Predictions of a model fitted to DFT.

InGeTe in bilayer form | ML-r2SCAN+rVV10 (remark: this method failed a lab check) | ideal work of separation: 0.253 J/m²
AgCTeO3F3 in bilayer form | ML-r2SCAN+rVV10 (remark: this method failed a lab check) | ideal work of separation: 0.280 J/m²